Machine-learning estimates, not calculations

Crystal	Theory	Remark	Result
interface between Ta(110) and MoB(110)	estimated r2SCAN+rVV10	this method has passed no lab check, and failed one on pairs that react	separation work 4.7 J/m^2
P63/mmc Ru(0001) on P4/mmm MnAl(001)	estimated r2SCAN+rVV10	-	ideal work of separation (W_sep) 4.8 J/m^2
K2SnCl6(100) (Fm-3m) on an AcOCl(001) (P4/nmm) substrate	estimated r2SCAN+rVV10	-	ideal work of separation (W_sep) 0.3 J/m^2
P-6m2 TaN(10-10) on I4/mmm XeF2(101)	estimated r2SCAN+rVV10	this method failed a lab check: work of separation	ideal work of separation (W_sep) 1.4 J/m^2
Co2MnGa(111) (Fm-3m) on a NbN(10-11) (P-6m2) substrate	estimated r2SCAN+rVV10	-	ideal work of separation (W_sep) 4.3 J/m^2
Pm-3m YbHg(100) on Fm-3m BaF2(110)	estimated r2SCAN+rVV10	this method failed a lab check: work of separation	ideal work of separation (W_sep) 0.8 J/m^2
Nb3B4(001) (Immm) on an AuSn4(010) (Ccce) substrate	estimated r2SCAN+rVV10	-	ideal work of separation (W_sep) 2.6 J/m^2
Ni3Sn4(100) (C2/m) on a Pt3Te4(0001) (R-3m) substrate	estimated r2SCAN+rVV10	-	ideal work of separation (W_sep) 1.4 J/m^2
Cmcm TaB(010) on Pnma CaZrO3(001)	estimated r2SCAN+rVV10	this method failed a lab check: work of separation	ideal work of separation (W_sep) 2.8 J/m^2
TmTl(110) (Pm-3m) on a LuIr2(111) (Fd-3m) substrate	estimated r2SCAN+rVV10	-	ideal work of separation (W_sep) 3.4 J/m^2
NiCl2(0001) (R-3m) on a SrHfO3(010) (Pnma) substrate	estimated r2SCAN+rVV10	-	ideal work of separation (W_sep) 0.5 J/m^2
ZrIr3(110) (Pm-3m) on a RhSi(110) (P213) substrate	estimated r2SCAN+rVV10	-	ideal work of separation (W_sep) 4.6 J/m^2
Na(110) (Im-3m) on a Ti2C(100) (Fd-3m) substrate	estimated r2SCAN+rVV10	-	ideal work of separation (W_sep) 1 J/m^2
Pb2ZrTiO6(110) (I4mm) [perovskite (100)] on a LuNbO4(010) (C2/c) substrate	estimated r2SCAN+rVV10	-	ideal work of separation (W_sep) 1 J/m^2
I4/mmm TiAl3(112) on R-3m Bi(01-12)	estimated r2SCAN+rVV10	-	ideal work of separation (W_sep) 1.5 J/m^2
interface between CuAu(101) and HfN(001)	estimated r2SCAN+rVV10	this method has passed no lab check, and failed one on pairs that react	separation work 2.7 J/m^2